# Surrogate-model predictions for possibly hypothetical materials (not first-principles results)

With ML-r²SCAN+D3, we obtain for amorphous Ge34Sb18S48 (remark: a learned potential made the glass) an estimated electronic gap not counting tail states of 1.49 eV.
Calculations on Si25.4Sr11.9O62.7 glass with ML-hybrid DFT (HSE06) (remark: a learned potential made the glass) yield an estimated band gap (tail states included) of 5.39 eV.
With ML-DFT (r2SCAN), we obtain for Al15.8Ta6.8Si6.8La6.5O64.1 glass (remark: a learned potential made the glass) an estimated band gap (tail states included) of 4.10 eV.
Calculations on Si26.1Y8.7O65.2 glass with ML-DFT (r2SCAN) (remark: a learned potential made the glass) yield an estimated band gap (tail states included) of 4.77 eV.
With ML-r²SCAN+D3, we obtain for yttrium-silicon-tellurium glass (20 at.% Y, 44 at.% Si and 36 at.% Te) (remark: a learned potential made the glass) an estimated electronic gap not counting tail states of 1.70 eV.
With ML-hybrid DFT (HSE06), we obtain for silicon-arsenic-antimony-tellurium-selenium glass (23 at.% Si, 22 at.% As, 14 at.% Sb, 34 at.% Te and 7 at.% Se) (remark: a learned potential made the glass) an estimated electronic gap not counting tail states of 1.59 eV.
Calculations on amorphous Pt80Mg20 oxynitride with 29% N with ML-DFT (r2SCAN) (remark: a learned potential made the glass) yield an estimated band gap (tail states included) of 2.10 eV.
Calculations on amorphous Sb92Mg8 oxide with ML-hybrid DFT (HSE06) (remark: a learned potential made the glass) yield an estimated band gap (tail states included) of 3.43 eV.
With ML-DFT (r2SCAN), we obtain for amorphous Si57Al43 oxynitride with 28% N (remark: a learned potential made the glass) an estimated band gap (tail states included) of 3.65 eV.
Calculations on Si28.6Sr7.1O64.3 glass with ML-DFT (r2SCAN) (remark: a learned potential made the glass) yield an estimated band gap (tail states included) of 4.35 eV.
With ML-r²SCAN+D3, we obtain for gallium-germanium-selenium glass (11 at.% Ga, 8 at.% Ge and 81 at.% Se) (remark: a learned potential made the glass) an estimated electronic gap not counting tail states of 1.47 eV.
Calculations on 30.6La2O3–50.7SiO2–18.7Al2O3 glass (mol%) with ML-hybrid DFT (HSE06) (remark: a learned potential made the glass) yield an estimated band gap (tail states included) of 5.59 eV.
Calculations on amorphous Ga19Sb20Se29As32 with ML-r²SCAN+D3 (remark: a learned potential made the glass) yield an estimated electronic gap not counting tail states of 1.38 eV.
With ML-DFT (r2SCAN), we obtain for Y20Si11.4Mg7.9O60.7 glass (remark: a learned potential made the glass) an estimated band gap (tail states included) of 4.36 eV.
With ML-DFT (r2SCAN), we obtain for Sr23.7Sc21O55.3 glass (remark: a learned potential made the glass) an estimated band gap (tail states included) of 3.51 eV.
With ML-hybrid DFT (HSE06), we obtain for Si33.2La5O37.7N24.1 glass (remark: a learned potential made the glass) an estimated band gap (tail states included) of 4.40 eV.
Calculations on gallium-germanium-tellurium-sulfur glass (19 at.% Ga, 35 at.% Ge, 8 at.% Te and 38 at.% S) with ML-r²SCAN+D3 (remark: a learned potential made the glass) yield an estimated electronic gap not counting tail states of 1.54 eV.
With ML-r²SCAN+D3, we obtain for gallium-selenium-sulfur glass (10 at.% Ga, 61 at.% Se and 29 at.% S) (remark: a learned potential made the glass) an estimated electronic gap not counting tail states of 1.48 eV.
With ML-DFT (r2SCAN), we obtain for amorphous Nb64Si36 oxide (remark: a learned potential made the glass) an estimated band gap (tail states included) of 3.36 eV.
Calculations on amorphous As81Ti13Mg6 oxynitride with 33% N with ML-DFT (r2SCAN) (remark: a learned potential made the glass) yield an estimated band gap (tail states included) of 1.98 eV.
Calculations on Al26.2Si13.5O48.2N12.1 glass with ML-hybrid DFT (HSE06) (remark: a learned potential made the glass) yield an estimated band gap (tail states included) of 4.46 eV.
Calculations on Si20.5Ta13.2Ti1O43.7N21.5 glass with ML-hybrid DFT (HSE06) (remark: a learned potential made the glass) yield an estimated band gap (tail states included) of 3.25 eV.
Calculations on amorphous As26Ga18S56 with ML-hybrid DFT (HSE06) (remark: a learned potential made the glass) yield an estimated electronic gap not counting tail states of 2.37 eV.
Calculations on amorphous Al79La17Si4 oxide with ML-DFT (r2SCAN) (remark: a learned potential made the glass) yield an estimated band gap (tail states included) of 4.15 eV.